{"compound": "amorphous SiO₂-Y₂O₃-Sc₂O₃ (molar ratio 71.8:16.7:11.5)", "method": "an ML model of a learned potential", "density (d) [g/cc]": 3.31}
{"compound": "amorphous Se₆₄As₂₅Sb₆Ga₅", "method": "an ML model of a learned potential", "density (d) [g/cc]": 4.46}
{"compound": "amorphous SiO₂-Ta₂O₅-TiO₂ (molar ratio 71.7:15.6:12.7)", "method": "an ML model of a learned potential", "density (d) [g/cc]": 3.58}
{"compound": "amorphous Sr71Si29 oxynitride with 25% N", "method": "an ML model of a learned potential", "density (d) [g/cc]": 4.09}
{"compound": "amorphous Te₃₆Sb₃₃S₂₆Si₅", "method": "an ML model of a learned potential", "density (d) [g/cc]": 4.96}
{"compound": "amorphous Si₀.₄₈Ta₀.₄₁Y₀.₁₁O₁.₅₉N₀.₃₇", "method": "an ML model of a learned potential", "density (d) [g/cc]": 4.98}
{"compound": "amorphous Si₀.₅₂Y₀.₂₅Sr₀.₂₃O₁.₂₄N₀.₂₇", "method": "an ML model of a learned potential", "density (d) [g/cc]": 3.77}
{"compound": "amorphous As49Y35Al12Ti4 oxynitride with 16% N", "method": "an ML model of a learned potential", "density (d) [g/cc]": 4.45}
{"compound": "amorphous Te₆₇Se₁₆Sb₉Ge₈", "method": "an ML model of a learned potential", "density (d) [g/cc]": 5.49}
{"compound": "amorphous Te₇₄Se₁₅Ge₈As₃", "method": "an ML model of a learned potential", "density (d) [g/cc]": 5.39}
{"compound": "amorphous SiO₂-La₂O₃-TiO₂ (molar ratio 72.5:17:10.5)", "method": "an ML model of a learned potential", "density (d) [g/cc]": 3.60}
{"compound": "amorphous Ga16S84", "method": "an ML model of a learned potential", "density (d) [g/cc]": 2.38}